Estimated by a model fitted to DFT

According to ML-predicted r²SCAN+rVV10, tetragonal Ti2N(210) on tetragonal Sr2Nb5O9(001) has a work of separation of 2.5 J/m². At the ML-predicted r²SCAN+rVV10 level, cubic Ta3Al2C(100) on tetragonal HfH2(112) shows a work of separation of 3.5 J/m². At the ML-predicted r²SCAN+rVV10 level, P63/mmc Lu(0001) on F-43m GaN(110) (remark: this method failed a lab check: work of separation) shows a work of separation of 3.3 J/m². According to ML-predicted r²SCAN+rVV10, Cu3Au-type HfIr3(110) on tetragonal BaWO4(001) (remark: this method failed a lab check: work of separation) has a work of separation of 1.1 J/m². At the ML-predicted r²SCAN+rVV10 level, cubic RbBr(110) on cubic Sc2O3(110) shows a work of separation of 0.5 J/m². According to ML-predicted r²SCAN+rVV10, cubic CoSi2(110) on tetragonal CuGaS2(110) (remark: this method failed a lab check: work of separation) has a work of separation of 1.6 J/m². At the ML-predicted r²SCAN+rVV10 level, ε-Cu15Si4(100) on cubic FeNi3(100) shows a work of separation of 4.1 J/m². At the ML-predicted r²SCAN+rVV10 level, Pnma Ca3SiO(001) on P-4m2 AlGaAs2(100) [zincblende (110)] shows a work of separation of 1.3 J/m². At the ML-predicted r²SCAN+rVV10 level, hexagonal NiSb(10-11) on cubic RuSe2(100) (remark: this method failed a lab check: work of separation) shows a work of separation of 1.6 J/m². At the ML-predicted r²SCAN+rVV10 level, GdFeO3-type SrRuO3(010) on hexagonal Zr5Ge3(10-10) shows a work of separation of 4.8 J/m². At the ML-predicted r²SCAN+rVV10 level, tetragonal MgF2(101) on hexagonal BaNiO3(10-10) shows a work of separation of 0.6 J/m². According to ML-predicted r²SCAN+rVV10, face-centered cubic Pb(111) on orthorhombic ZrPtGe(101) has a work of separation of 1.8 J/m².